Estimates for ideal, clean interfaces

| Formula | Functional | Remark | Result |
|---|---|---|---|
| cubic LaPt2(100)/tetragonal Zr3Si(100) interface | surrogate r2SCAN+rVV10 | - | interface separation energy 3.4 J/m2 |
| pyrite-type palladium diarsenide (110)/orthorhombic SrGd2O4(001) interface | surrogate r2SCAN+rVV10 | this method failed a lab check: work of separation | interface separation energy 0.8 J/m2 |
| D0a Cu3Al(100)/rhombohedral nickel carbide (01-12) interface | surrogate r2SCAN+rVV10 | - | interface separation energy 4 J/m2 |
| ruthenium aluminide (110)–palladium silicide (11−21) interface | surrogate r2SCAN+rVV10 | this method has passed no lab check, and failed one on pairs that react | work of interfacial separation per unit area 3.6 J/m2 |
| hexagonal molybdenum phosphide (0001)/α-Co2Si(101) interface | surrogate r2SCAN+rVV10 | - | interface separation energy 5.4 J/m2 |
| CaCu5-type ThIr5(0001)/413 MAX phase AlTi4N3(0001) interface | surrogate r2SCAN+rVV10 | - | interface separation energy 7 J/m2 |
| tetragonal molybdenum disilicide (001)/zircon-type thorium silicate (100) interface | surrogate r2SCAN+rVV10 | this method failed a lab check: work of separation | interface separation energy 1.6 J/m2 |
| titanium disilicide (021) (Cmcm)/monoclinic scandium disilicate (110) interface | surrogate r2SCAN+rVV10 | this method failed a lab check: work of separation | interface separation energy 0.6 J/m2 |
| tetragonal Hf5Te4(110)/face-centered cubic lead(111) interface | surrogate r2SCAN+rVV10 | - | interface separation energy 0.8 J/m2 |
| CaF2-type nickel disilicide (111)/cubic Nb3Pt(111) interface | surrogate r2SCAN+rVV10 | - | interface separation energy 4.3 J/m2 |
| Fm-3m Pt(100) on Pmc21 AlInN2(110) [wurtzite (10-10)] | surrogate r2SCAN+rVV10 | this method failed a lab check: work of separation | interface separation energy 2.9 J/m2 |
| tetragonal calcium hydride chloride (001)/rhombohedral aluminum fluoride (11-20) interface | surrogate r2SCAN+rVV10 | - | interface separation energy 0.5 J/m2 |
| hexagonal close-packed lutetium(0001)/orthorhombic Nb3B4(001) interface | surrogate r2SCAN+rVV10 | - | interface separation energy 4.1 J/m2 |
| hexagonal molybdenum mononitride (10-11)/hexagonal silicon nitride (10-10) interface | surrogate r2SCAN+rVV10 | this method failed a lab check: work of separation | interface separation energy 3.8 J/m2 |
| tetragonal PaAs2(001)/orthorhombic antimony selenide (100) interface | surrogate r2SCAN+rVV10 | this method failed a lab check: work of separation | interface separation energy 0.5 J/m2 |
| cubic Nb3Pt(110)/orthorhombic dicalcium silicate (010) interface | surrogate r2SCAN+rVV10 | this method failed a lab check: work of separation | interface separation energy 1.6 J/m2 |
| tetragonal barium titanate (110)/rhombohedral strontium cyanamide (11-20) interface | surrogate r2SCAN+rVV10 | - | interface separation energy 1.1 J/m2 |
| orthorhombic Zr3AlN(001)/MAX-phase Ti2GaN(0001) interface | surrogate r2SCAN+rVV10 | - | interface separation energy 3.6 J/m2 |
| ReO3-type scandium fluoride (100)/cubic rubidium auride oxide (100) interface | surrogate r2SCAN+rVV10 | - | interface separation energy 0.8 J/m2 |
| P42/mnm IrO2(100) on F-43m CdTe(100) | surrogate r2SCAN+rVV10 | this method failed a lab check: work of separation | interface separation energy 1.3 J/m2 |
| cubic lanthanum hexaboride (111)/cubic calcium selenide (100) interface | surrogate r2SCAN+rVV10 | this method failed a lab check: work of separation | interface separation energy 0.5 J/m2 |
| tetragonal tantalum dioxide (100)/cubic YPt3(111) interface | surrogate r2SCAN+rVV10 | - | interface separation energy 2.3 J/m2 |
| NaCl-type mercury polonide (110)/cubic nickel monoaluminide (110) interface | surrogate r2SCAN+rVV10 | - | interface separation energy 1.7 J/m2 |
| B1 neodymium monotelluride (100)/MAX-phase V2GaC(0001) interface | surrogate r2SCAN+rVV10 | - | interface separation energy 2.3 J/m2 |